Machine-learning estimates, not calculations

MgO in No. 225, Co in an interstitial position paired with Ga on the Mg site (Coᵢ–Ga_Mg) / surrogate hybrid DFT (HSE06) / association energy (positive = bound) for (Ga_Mg–Coᵢ)•••• from Ga_Mg• + Coᵢ•••: -1.12 eV
3C-SiC, Nb–vacancy pair moving on the Si sublattice, charge state -2 / ML-hybrid DFT (HSE06) / migration barrier: 3.97 eV
ZnGaInO₄ in No. 10, Sr on the Ga site paired with Nb on the Ga site (Sr_Ga–Nb_Ga), ordered mixed crystal / ML-hybrid DFT (HSE06) / association energy (positive = bound) for neutral defects: 3.14 eV
HfZrO4 in Pc, Ga on Zr's site next to Si on Hf's site, an ordered alloy / surrogate hybrid DFT (HSE06) / association energy (positive = bound) for (Ga_Zr–Si_Hf)′ from Ga_Zr′ + Si_Hf×: 0.5 eV
wurtzite AlN, Mn on the Al site paired with B on the Al site (Mn_Al–B_Al) / ML-estimated hybrid DFT (HSE06) / association energy (positive = bound) for Fermi level at the valence band maximum: -0.08 eV
zinc-blende SiGe, N in an interstitial position paired with As on the Si site (Nᵢ–As_Si), ordered mixed crystal / surrogate hybrid DFT (HSE06) (remark: shallow levels aren't counted) / E(0/+) - E_VBM: 0.13 eV
sinoite (Si₂N₂O), N interstitial paired with Sb on the Si site (Nᵢ–Sb_Si) / surrogate hybrid DFT (HSE06) / association energy (positive = bound) for (Sb_Si–Nᵢ)′′′′ from Sb_Si′ + Nᵢ′′′: -0.39 eV
CuAu-I ordered GaInAs₂ in No. 115, Mo on the Ga site paired with Ca on the Ga site (Mo_Ga–Ca_Ga), ordered mixed crystal / ML-predicted hybrid DFT (HSE06) / association energy (positive = bound) for neutral defects: 0.77 eV
zinc-blende GaAs in No. 216, Fe in an interstitial position paired with Si on the Ga site (Feᵢ–Si_Ga) / estimated hybrid DFT (HSE06) (remark: shallow levels aren't counted) / E(+/2+) - E_VBM: 0.37 eV
tetragonal SnO, Y on the Sn site paired with Fe on the Sn site (Y_Sn–Fe_Sn) / estimated hybrid DFT (HSE06) / association energy (positive = bound) for Fermi level at the valence band maximum: -0.05 eV
beta-Si₃N₄, O in an interstitial position paired with Re on the Si site (Oᵢ–Re_Si) / ML-predicted hybrid DFT (HSE06) (remark: shallow levels aren't counted) / E(3-/2-) - E_VBM: 5.22 eV
m-ZrO₂, Cd on the Zr site paired with B on the Zr site (Cd_Zr–B_Zr) / surrogate hybrid DFT (HSE06) (remark: shallow levels aren't counted) / E(+/2+) - E_VBM: 0.26 eV
monoclinic HfO₂, Fe in an interstitial position paired with Si on the Hf site (Feᵢ–Si_Hf) / ML-estimated hybrid DFT (HSE06) (remark: shallow levels aren't counted) / E(0/+) - E_VBM: 3.57 eV
cubic Sc2O3 in Ia-3, In on Sc's site next to S on O's site / ML-predicted hybrid DFT (HSE06) / association energy (positive = bound) for (In_Sc–S_O)× from In_Sc× + S_O×: 0.44 eV
alpha-quartz GeO₂ in No. 152, Ti on the Ge site paired with Al on the Ge site (Ti_Ge–Al_Ge) / estimated hybrid DFT (HSE06) / association energy (positive = bound) for Fermi level in the middle of the gap: -0.03 eV
cubic Y₂O₃, Sr on the Y site paired with F on the O site (Sr_Y–F_O) / estimated hybrid DFT (HSE06) / association energy (positive = bound) for (F_O–Sr_Y)× from F_O• + Sr_Y′: 0.56 eV
zinc-blende GaP, Ta on the Ga site paired with Al on the Ga site (Ta_Ga–Al_Ga) / ML-estimated hybrid DFT (HSE06) / association energy (positive = bound) for (Al_Ga–Ta_Ga)•• from Al_Ga× + Ta_Ga••: -0.03 eV
sapphire (Al₂O₃), W on the Al site paired with Br on the O site (W_Al–Br_O) / ML-estimated hybrid DFT (HSE06) / association energy (positive = bound) for neutral defects: 2.57 eV
ZnTe in No. 216, Fe in an interstitial position paired with O on the Te site (Feᵢ–O_Te) / ML-predicted hybrid DFT (HSE06) (remark: shallow levels aren't counted) / E(0/+) - E_VBM: 0.9 eV
rhombohedral perovskite AlLaO₃, N on the O site paired with As on the La site (N_O–As_La) / ML-hybrid DFT (HSE06) / association energy (positive = bound) for (As_La–N_O)′ from As_La× + N_O′: 0.83 eV
zinc-blende ZnS, Ge diffusing interstitially, charge state 0 / ML-DFT (r2SCAN) / migration barrier: 0.78 eV
zircon (ZrSiO₄), Y on the Zr site paired with Sb on the Zr site (Y_Zr–Sb_Zr) / ML-hybrid DFT (HSE06) / association energy (positive = bound) for (Sb_Zr–Y_Zr)′′ from Sb_Zr′ + Y_Zr′: -0.21 eV
cubic CaF₂, Cu in an interstitial position paired with Na on the Ca site (Cuᵢ–Na_Ca) / ML-estimated hybrid DFT (HSE06) / association energy (positive = bound) for (Na_Ca–Cuᵢ)× from Na_Ca′ + Cuᵢ•: 0.82 eV
alpha-GaN, Sn on the Ga site paired with As on the Ga site (Sn_Ga–As_Ga) / ML-predicted hybrid DFT (HSE06) / association energy (positive = bound) for neutral defects: 0.2 eV
beta-Ga₂O₃ in No. 12, Ta on the Ga site paired with Ca on the Ga site (Ta_Ga–Ca_Ga) / surrogate hybrid DFT (HSE06) / association energy (positive = bound) for (Ca_Ga–Ta_Ga)× from Ca_Ga′ + Ta_Ga•: 0.53 eV
B4 ZnO, Zn vacancy paired with Br on the O site (V_Zn–Br_O) / ML-hybrid DFT (HSE06) (remark: shallow levels aren't counted) / acceptor ionization energy (-/0): 0.85 eV
α-quartz SiO2 in P3221, P on O's site next to Sn on Si's site / ML-estimated hybrid DFT (HSE06) / association energy (positive = bound) for Fermi level at the valence band maximum: 3.46 eV
h-BN, Ti on the B site paired with C on the N site (Ti_B–C_N) / surrogate hybrid DFT (HSE06) (remark: shallow levels aren't counted) / E(0/+) - E_VBM: 0.52 eV
diamond cubic Si in Fd-3m, Au on Si's site next to Zn on Si's site / ML-hybrid DFT (HSE06) (remark: shallow levels aren't counted) / E(2-/-) - E_VBM: 1.11 eV
tetragonal rutile SnO₂, Sn vacancy paired with B on the Sn site (V_Sn–B_Sn) / estimated hybrid DFT (HSE06) (remark: shallow levels aren't counted) / E(2-/-) - E_VBM: 2.21 eV
zircon-type HfSiO₄, Si vacancy paired with Se on the O site (V_Si–Se_O) / ML-hybrid DFT (HSE06) (remark: shallow levels aren't counted) / E(2+/3+) - E_VBM: 1.27 eV
rutile TiO₂, Co in an interstitial position paired with C on the Ti site (Coᵢ–C_Ti) / ML-estimated hybrid DFT (HSE06) / association energy (positive = bound) for (C_Ti–Coᵢ)× from C_Ti× + Coᵢ×: 1.18 eV